We used a machine-learned model to estimate what the named method would give for every value below; these are not calculations or measurements. Some random noise has been added.

Checked the ML-r2SCAN interface segregation energy for a single Sb atom replacing Si at the interface of Nb3Pt (relaxed from COD 1538015) on Si(001) (remark: an idealized interface) and got about -1.06 eV.
What does ML-HSE06 give for the neutral complex binding energy of Li on the Ge sublattice paired with Ta occupying one Ge site at nearest-neighbour distance in germanium? 2.4 eV.
ML-HSE06 defect-pair binding energy for a defect pair in Y2O3 (Ia-3) with substitutional La on the Y site next to a single Se atom replacing O (remark: all defects neutral): 0.6 eV.
With the ML-r2SCAN functional, the segregation energy (negative when the best interface site is more stable than a site inside the semiconductor) for the F_i defect in the interfacial region of HfGe/Ge(110) (remark: an idealized interface) works out to about -1.6 eV.
In the case of one H atom in an interstitial position located at the Si(111)/PtGa2 boundary (remark: an idealized interface), the segregation energy (minimum dopant energy over interface sites minus its energy within the semiconductor) from ML-r2SCAN is about -0.8 eV.
Using ML-r2SCAN, we find that the work of separation after relaxation for rock salt-type HfC(001) covered first with B impurities at 9.3e14 cm⁻² and then with TiN(001) (remark: not checked against measurements) is 1.3 J/m2.
Note that the ML-r2SCAN+rVV10 relaxed separation work (lower of the values for leaving the impurity on the film or on the substrate) for Nb(110) on β-YF3-type YF3(010) with C at a coverage of 0.42 ML where the two meet (remark: this method failed a lab check: a work of adhesion's change between two substrates) is 0.74 J/m².
Checked the ML-HSE06 binding energy (energy released when two neutral defects form a neutral pair) for Au at a site normally held by Ge adjacent to S occupying one Ge site in germanium and got 1.75 eV.
The ML-r2SCAN functional places the segregation energy per dopant atom for the N_Ge substitutional defect at the interface that Ge(001) forms with NiSi (remark: an idealized interface) at -1.64 eV.
